Output of a DFT surrogate (not calculations).

La₇Pd₁₃Ru₃Zn₄ (Pmmn) / ML-r2SCAN meta-GGA / interband contribution to ε_2 at 2 eV: 21.1
Al₁₂Mg₂Pd₃Ru₃Zr₈ (Pmmm) / ML-r2SCAN meta-GGA / interband contribution to ε_2 at 2 eV: 22.4
C₂HfU (R3̄m) / ML-r2SCAN meta-GGA / interband contribution to ε_2 at 2 eV: 13.1
Ba₄Cu₃IrRh₄Zn₈ (I4̄m2) / ML-r2SCAN meta-GGA / interband contribution to ε_2 at 2 eV: 16.2
B₄Er₂Ni₅ (P4̄m2) / ML-r2SCAN meta-GGA / interband contribution to ε_2 at 2 eV: 17.2
Co₂Ge₃Mn₄Y (Pnma) / ML-r2SCAN meta-GGA / interband contribution to ε_2 at 2 eV: 19.0
NbSn₁₃Te₁₆ (P4/mmm) / ML-r²SCAN+rVV10 / interband contribution to ε_2 at 2 eV: 37.9
La₃Si₄Zn₄ (Immm) / ML-r2SCAN meta-GGA / interband contribution to ε_2 at 2 eV: 19.9
Nd₂Pd₂ReTm₃Zn (P312) / ML-r2SCAN meta-GGA / interband contribution to ε_2 at 2 eV: 19.4
Ca₂Ge₄Pt₃Zr (P4̄m2) / ML-r2SCAN meta-GGA / interband contribution to ε_2 at 2 eV: 18.2
YRu2In5 (Immm) / ML-r2SCAN meta-GGA / interband contribution to ε_2 at 2 eV: 16.9
AgC₂GaTa₄ (P6₃/mmc) / ML-r2SCAN meta-GGA / interband contribution to ε_2 at 2 eV: 20.0